Estimates for ideal, clean interfaces

At the estimated r²SCAN+rVV10 level, the cubic ZrB12(100)/hexagonal Dy(10-10) interface shows a work of separation (WoS) of 4.08 J m⁻².
At the estimated r²SCAN+rVV10 level, the cubic HfRu(100)/cubic ZnAl2S4(100) interface (remark: this method failed a lab check: work of separation) shows a work of separation (WoS) of 2.41 J m⁻².
According to estimated r²SCAN+rVV10, Pnma Cr3C2(001) on I-42m Ag2ZnSnS4(001) (remark: this method failed a lab check: work of separation) has a work of separation (WoS) of 2.72 J m⁻².
According to estimated r²SCAN+rVV10, the tetragonal Ba2ZrO4(110)/orthorhombic SrZnO2(001) interface has a work of separation (WoS) of 1.43 J m⁻².
At the estimated r²SCAN+rVV10 level, the cubic KF(100)/orthorhombic InPO4(011) interface shows a work of separation (WoS) of 0.55 J m⁻².
According to estimated r²SCAN+rVV10, the V(110)–B2O3(01−11) interface (remark: this method failed a lab check: a work of adhesion's change between two substrates) has an interfacial cleavage energy of 1.44 J m⁻².
At the estimated r²SCAN+rVV10 level, the hexagonal TaGe2(10-10)/cubic Ca3BiN(110) interface (remark: this method failed a lab check: work of separation) shows a work of separation (WoS) of 2.42 J m⁻².
According to estimated r²SCAN+rVV10, the tetragonal Ni3P(100)/orthorhombic ZrGe2(010) interface has a work of separation (WoS) of 3.31 J m⁻².
According to estimated r²SCAN+rVV10, the monoclinic MoTe2(001)/rhombohedral NaTmS2(0001) interface (remark: this method failed a lab check: work of separation) has a work of separation (WoS) of 0.28 J m⁻².
According to estimated r²SCAN+rVV10, the cubic PrPt2(110)/cubic Rh(100) interface has a work of separation (WoS) of 4.19 J m⁻².
At the estimated r²SCAN+rVV10 level, the cubic YbIn(110)/cubic La2Zr2O7(110) interface (remark: this method failed a lab check: work of separation) shows a work of separation (WoS) of 1.08 J m⁻².
At the estimated r²SCAN+rVV10 level, the cubic CoSi2(110)/cubic ErMg(111) interface shows a work of separation (WoS) of 3.3 J m⁻².
At the estimated r²SCAN+rVV10 level, the orthorhombic Sr2GeSe4(100)/cubic Mg2Si(110) interface shows a work of separation (WoS) of 0.81 J m⁻².
According to estimated r²SCAN+rVV10, the cubic Ta(100)/trigonal IrGe4(10-10) interface has a work of separation (WoS) of 3.89 J m⁻².
According to estimated r²SCAN+rVV10, Pnnm Pd2B(110) on F-43m GaAs(110) (remark: this method failed a lab check: work of separation) has a work of separation (WoS) of 1.38 J m⁻².
According to estimated r²SCAN+rVV10, the tetragonal In(001)/tetragonal Ta4N5(100) interface has a work of separation (WoS) of 1.62 J m⁻².